SrSiN2 (Cmce, No. 64), T/K = 300 by ML-r²SCAN => four phonon percent of heat carrying phonons scattering 8
Rh5Lu3O12 (I212121, No. 24) by ML-r²SCAN shifted to the HSE06 gap => refractive index at 589 nm (along c) 2.7